Task: estimate the ML-HSE06 + SOC result for Al0.8125Ga0.1875As0.625Sb0.375/In0.625Ga0.375As0.9375P0.0625 on InP(110) (remark: this method failed a lab check).
Answer: hole barrier from the first layer into the second -0.02 eV

Q: What does ML-HSE06 + SOC give for a GaAs1−xPx (x = 0.25)/ZnxCd1−xSe (x = 0.8125) heterostructure on GaAs(110) (remark: this method failed a lab check)?
A: The hole barrier from the first layer into the second is 0.77 eV.

Q: What does ML-HSE06 + SOC give for GaAs0.5Sb0.5/In0.4375Al0.4375Ga0.125P on In0.8125Ga0.1875As(001) (remark: this method failed a lab check)?
A: The hole barrier from the first layer into the second is 0.77 eV.

Q: What does ML-HSE06 + SOC give for CdS0.4375Se0.3125Te0.25/In0.4375Al0.5625As on InP(001) (remark: this method failed a lab check)?
A: The hole barrier from the first layer into the second is -0.27 eV.

Task: estimate the ML-HSE06 + SOC result for an InxAl1−xP (x = 0.125)/AlxGa1−xAs (x = 0.1875) heterostructure on Al0.5625Ga0.4375P(001) (remark: this method failed a lab check).
Answer: hole barrier from the first layer into the second -1.04 eV

Q: What does ML-HSE06 + SOC give for a Zn0.75Cd0.25Se0.625Te0.375/Hg0.375Zn0.625Se0.4375Te0.5625 heterostructure on CdS0.5625Te0.4375(001) (remark: this method failed a lab check)?
A: The hole barrier from the first layer into the second is -0.19 eV.

Task: estimate the ML-HSE06 + SOC result for In0.6875Al0.3125As/In0.5Al0.5As on In0.75Al0.25As(001) (remark: this method failed a lab check).
Answer: hole barrier from the first layer into the second 0.06 eV

Q: What does ML-HSE06 + SOC give for Ge0.875Sn0.125/Zn0.9375Cd0.0625Se on GaAs(110) (remark: this method failed a lab check)?
A: The hole barrier from the first layer into the second is 1.78 eV.

Task: estimate the ML-HSE06 + SOC result for an InxAl1−xSb (x = 0.125)/In0.6875Al0.125Ga0.1875As heterostructure on GaAs(001) (remark: this method failed a lab check).
Answer: hole barrier from the first layer into the second 0.67 eV

Task: estimate the ML-HSE06 + SOC result for a CdS1−xSex (x = 0.1875)/Ge1−xSnx (x = 0.125) heterostructure on In0.75Ga0.25As(001) (remark: this method failed a lab check).
Answer: hole barrier from the first layer into the second -1.80 eV

Q: What does ML-HSE06 + SOC give for an InxAl1−xAs (x = 0.625)/Si1−xGex (x = 0.25) heterostructure on Ge(110) (remark: this method failed a lab check)?
A: The hole barrier from the first layer into the second is 0.02 eV.

Q: What does ML-HSE06 + SOC give for In0.3125Al0.6875As/In0.875Al0.125As0.75P0.25 on InP(001) (remark: this method failed a lab check)?
A: The hole barrier from the first layer into the second is -0.20 eV.

Q: What does ML-HSE06 + SOC give for In0.625Ga0.375P/ZnS0.625Se0.375 on In0.1875Ga0.8125P(001) (remark: this method failed a lab check)?
A: The hole barrier from the first layer into the second is 0.87 eV.

Task: estimate the ML-HSE06 + SOC result for a Si1−xGex (x = 0.3125)/Si1−xGex (x = 0.9375) heterostructure on GaAs(001) (remark: this method failed a lab check).
Answer: hole barrier from the first layer into the second -0.40 eV

Task: estimate the ML-HSE06 + SOC result for a Ge1−xSnx (x = 0.0625)/Si1−xGex (x = 0.5) heterostructure on Si0.25Ge0.75(001) (remark: this method failed a lab check).
Answer: hole barrier from the first layer into the second 0.56 eV

Task: estimate the ML-HSE06 + SOC result for an InxAl1−xAs (x = 0.75)/AlAs1−xSbx (x = 0.8125) heterostructure on In0.8125Ga0.1875As(001) (remark: this method failed a lab check).
Answer: hole barrier from the first layer into the second -0.31 eV